ML-HSE06 gives monoclinic Hg₃W₂O₉ (P2₁/m) (remark: without LO-TO splitting) a maximum zone-center phonon frequency (no LO-TO splitting) of 1003 cm^-1.
ML-r2SCAN gives monoclinic Mg₂PtScO₆ (P2₁/c) (remark: without LO-TO splitting) a maximum zone-center phonon frequency (no LO-TO splitting) of 712 cm^-1.
ML-r2SCAN gives SrMgSn (Pnma) (remark: without LO-TO splitting) a maximum zone-center phonon frequency (no LO-TO splitting) of 230 cm^-1.
ML-r2SCAN gives LaInW2O9 (P1) (remark: without LO-TO splitting) a maximum zone-center phonon frequency (no LO-TO splitting) of 939 cm^-1.
ML-r2SCAN predicts that hexagonal BaRh₂O₄ (P6₃22) (remark: without LO-TO splitting) has a maximum zone-center phonon frequency (no LO-TO splitting) of 605 cm^-1.
ML-r2SCAN predicts that cubic Sr₄V₆ON₁₂ (I4̄3m) (remark: without LO-TO splitting) has a maximum zone-center phonon frequency (no LO-TO splitting) of 1016 cm^-1.
ML-r2SCAN predicts that Y7V4BiO22 (P213) (remark: without LO-TO splitting) has a maximum zone-center phonon frequency (no LO-TO splitting) of 909 cm^-1.
ML-r2SCAN+U predicts that Bi2CuO4 (I4/mmm) (remark: without LO-TO splitting) has a maximum zone-center phonon frequency (no LO-TO splitting) of 530 cm^-1.
ML-r2SCAN+U gives monoclinic LaYFeVO₆ (P2₁) (remark: without LO-TO splitting) a maximum zone-center phonon frequency (no LO-TO splitting) of 686 cm^-1.
ML-r2SCAN gives trigonal Ba₅Nb₂Sb₃Ru₅O₃₀ (P312) (remark: without LO-TO splitting) a maximum zone-center phonon frequency (no LO-TO splitting) of 763 cm^-1.
ML-r2SCAN gives rock-salt lithium hydride (remark: without LO-TO splitting) a maximum zone-center phonon frequency (no LO-TO splitting) of 583 cm^-1.
ML-r2SCAN gives triclinic C₆H₁₁BrN₂O (P1̄) (remark: without LO-TO splitting) a maximum zone-center phonon frequency (no LO-TO splitting) of 3315 cm^-1.
ML-r2SCAN gives triclinic K₂Hg(TeO₃)₂ (P1̄) (remark: without LO-TO splitting) a maximum zone-center phonon frequency (no LO-TO splitting) of 758 cm^-1.
ML-r2SCAN+rVV10 predicts that KYSe2 (R-3m) (remark: without LO-TO splitting) has a maximum zone-center phonon frequency (no LO-TO splitting) of 205 cm^-1.
ML-r2SCAN gives tetragonal Li₈Ca₂Mo₃S₃O₂₄ (I4̄2d) (remark: without LO-TO splitting) a maximum zone-center phonon frequency (no LO-TO splitting) of 1138 cm^-1.
ML-r2SCAN gives orthorhombic La₂(SO₃)₃ (Pnma) (remark: without LO-TO splitting) a maximum zone-center phonon frequency (no LO-TO splitting) of 1065 cm^-1.